Values estimated by a neural network for possibly hypothetical materials:

| Compound | Space group | Method | Bulk elastic modulus [GPa] |
|---|---|---|---|
| tetragonal As2 Bi4 La3 Pd3 | P422 | ML-DFT-r2SCAN | 75 |